Estimates for ideal, clean interfaces

With estimated r2SCAN+rVV10, we obtain for Fd-3m LaPt2(100) on P4/mmm CuAu(101) a W_sep of 2.54 J/m². With estimated r2SCAN+rVV10, we obtain for LiBr (100) [Fm-3m] deposited on BaNb2O6 (021) [C2221] a W_sep of 0.48 J/m². With estimated r2SCAN+rVV10, we obtain for Au (100) [Fm-3m] deposited on TaSe3 (001) [P21/m] a W_sep of 1.06 J/m². Calculations on Co (111) [Fm-3m] deposited on In (110) [I4/mmm] with estimated r2SCAN+rVV10 yield a W_sep of 2.25 J/m².